formula	space group	theory	DOS effective mass m*$_{DOS}$ (holes) [m₀]
AgScHo$_2$Te$_3$O$_8$	P-1	ML-r²SCAN	2.74
copper nickel fluoride Cu$_2$NiF$_6$	P-31m	ML-r²SCAN	13.2
VEuPF$_9$	P2$_1$/m	ML-r²SCAN+U	22.7
Sn2TiO6	C2/m	ML-r²SCAN+U+rVV10	2.45
C20H13ClO3	P-1	ML-r²SCAN+rVV10	8.3
CaMgS2	I41/amd	ML-r²SCAN+rVV10	2.14
Li5CrSi2O8	C2	ML-r²SCAN	12.6
rubidium potassium gallium antimonide Rb$_2$KGaSb$_2$	Ibam	ML-r²SCAN+rVV10	2.91
gadolinium molybdenum oxide Gd$_3$MoO$_7$	Pnma	ML-r²SCAN+U	6.9
potassium lithium zinc oxide KLiZn$_2$O$_3$	P1	ML-r²SCAN	5.2
sodium molybdenum oxide Na$_2$Mo$_4$O$_{13}$	P-1	ML-r²SCAN	8.9
Bi$_3$Mg$_3$As$_2$H$_8$O$_9$	P-1	ML-r²SCAN+rVV10	3.35
Tl2GeTeO6	R3	ML-r²SCAN+rVV10	1.29
GdEuGe$_2$O$_7$	C2/c	ML-r²SCAN	6.5
Y$_3$B$_{13}$As$_4$H$_{11}$O$_7$	P2$_1$/c	ML-r²SCAN+rVV10	3.57
C33H34BLiCl2O6	P1	ML-r²SCAN+rVV10	11.2